K2Na(O2)4 (P-1) by ML-r²SCAN -> electron effective mass 5.7 electron masses
C₁₆Cl₁₁F₃O (#2) by ML-r²SCAN+rVV10 -> electron effective mass 4.9 electron masses
Ag₇Zn₈ScO₂₀ (#105) by ML-r²SCAN -> electron effective mass 1.43 electron masses
C₃₀H₂₄N₄ (#2) by ML-r²SCAN+rVV10 -> electron effective mass 5.2 electron masses
Cd4BeTe5 (R3m) by ML-r²SCAN+rVV10 -> electron effective mass 0.129 electron masses
ordered Cd₀.₅Mg₀.₅S (#115) by ML-r²SCAN -> electron effective mass 0.236 electron masses
ZnNi₁₄CuO₁₆ (#123) by ML-r²SCAN -> electron effective mass 2.9 electron masses
GeO (P212121) by ML-r²SCAN -> electron effective mass 0.59 electron masses
NaLi2ScBr6 (C2) by ML-r²SCAN+rVV10 -> electron effective mass 5.7 electron masses
Ba3La2Y4Mn3O15 (Pmc21) by ML-r²SCAN+U -> electron effective mass 1.30 electron masses
FrPtS₂O₈ (#2) by ML-r²SCAN -> electron effective mass 9.6 electron masses
In₁₂MnCa₃Br₂₀ (#19) by ML-r²SCAN+rVV10 -> electron effective mass 0.85 electron masses
CH₆N₅NaO₃ (#15) by ML-r²SCAN+rVV10 -> electron effective mass 7.7 electron masses
C2H7N4NaO2 (Pnma) by ML-r²SCAN+rVV10 -> electron effective mass 4.7 electron masses
SnAgLa₃Se₇ (#173) by ML-r²SCAN -> electron effective mass 0.95 electron masses
Ag₄Cd₆Zn₂BaTe₁₁ (#156) by ML-r²SCAN+rVV10 -> electron effective mass 0.115 electron masses
Ru₁₆Tm₈Br₇ClO₃₂ (#2) by ML-r²SCAN -> electron effective mass 7.7 electron masses
Sn₃RbK₂P₃O₁₅ (#2) by ML-r²SCAN -> electron effective mass 0.53 electron masses
Sr2GaNbO6 (Fm-3m) by ML-r²SCAN -> electron effective mass 2.15 electron masses
In₃AsSe₆ (#8) by ML-r²SCAN -> electron effective mass 0.30 electron masses
CoSi₄NiO₁₀ (#15) by ML-r²SCAN+U -> electron effective mass 26.9 electron masses
ScBi₂Se₄Cl (#12) by ML-r²SCAN+rVV10 -> electron effective mass 0.48 electron masses
CuFeTi₂O₆ (#60) by ML-r²SCAN -> electron effective mass 8.6 electron masses
MnTl₂Cl₄ (#11) by ML-r²SCAN+rVV10 -> electron effective mass 0.74 electron masses
BaPbLa4Na2O10 (Pmc21) by ML-r²SCAN -> electron effective mass 0.76 electron masses
V₂Mn₃Mg₂Ba₇O₂₀ (#166) by ML-r²SCAN+U -> electron effective mass 13.4 electron masses
lithium ditellurite (#60) by ML-HSE06 with spin-orbit coupling where it matters, over all directions -> electron effective mass 1.15 electron masses
TcCs₂I₅Cl (#14) by ML-r²SCAN+rVV10 -> electron effective mass 4.8 electron masses
TlBaNpTe3 (Cmcm) by ML-r²SCAN+rVV10 -> electron effective mass 0.72 electron masses
SrMgLi₂AsP (#156) by ML-r²SCAN -> electron effective mass 0.44 electron masses
SnNO₅As (#2) by ML-r²SCAN+U -> electron effective mass 2.19 electron masses
Hf₂EuSrO₆ (#2) by ML-r²SCAN -> electron effective mass 0.69 electron masses